crystal  space group  theory  ρλ product along the least favorable axis [×10⁻¹⁶ Ω m²]
KCr2Te4  P-3m1, trigonal  ML-r2SCAN+rVV10  190